ZnO(0001) covered by Eu / ML-r2SCAN with HSE06 band edges (remark: this method failed a lab check) / electron barrier height -0.3 eV
AlGaN2(10-10) covered by TiRe / ML-r2SCAN with HSE06 band edges (remark: this method failed a lab check) / electron barrier height 1.5 eV
β-Ga2O3(100) covered by MgY / ML-r2SCAN with HSE06 band edges (remark: this method failed a lab check) / electron barrier height 0.0 eV
α-Ga2O3(11-20) covered by Ti3Ga / ML-r2SCAN with HSE06 band edges (remark: this method failed a lab check) / electron barrier height 0.2 eV
c-BN(110) covered by NbIr3 / ML-r2SCAN with HSE06 band edges (remark: this method failed a lab check) / electron barrier height 3.2 eV
CdZnTe2(110) covered by Ni3Sn4 / ML-r2SCAN with HSE06 band edges (remark: this method failed a lab check) / electron barrier height 0.7 eV
RhAs on GaN(000-1) / ML-r2SCAN with HSE06 band edges (remark: this method failed a lab check) / electron barrier height 1.5 eV
β-Ga2O3(100) covered by HfOs / ML-r2SCAN with HSE06 band edges (remark: this method failed a lab check) / electron barrier height 0.1 eV
4H-SiC(0001) covered by MnB / ML-r2SCAN with HSE06 band edges (remark: this method failed a lab check) / electron barrier height 1.1 eV
Si(100) covered by Au2Ga, with W segregation / ML-r2SCAN with HSE06 band edges (remark: this method failed a lab check) / electron barrier height 0.6 eV
AuPb2 on H-terminated diamond(110) / ML-r2SCAN with HSE06 band edges (remark: this method failed a lab check) / electron barrier height 4.9 eV
Ge(111) covered by MgB2 / ML-r2SCAN with HSE06 band edges (remark: this method failed a lab check) / electron barrier height 0.5 eV
Si(110) covered by ErAs / ML-r2SCAN with HSE06 band edges (remark: this method failed a lab check; 4f levels left out) / electron barrier height 0.5 eV
Mo on N-terminated diamond(111) / ML-r2SCAN with HSE06 band edges (remark: this method failed a lab check) / electron barrier height 2.8 eV
AlGaAs2(110) covered by ScZn / ML-r2SCAN with HSE06 band edges (remark: this method failed a lab check) / electron barrier height 0.6 eV
LaPd5 on AlAs(110) / ML-r2SCAN with HSE06 band edges (remark: this method failed a lab check) / electron barrier height 1.0 eV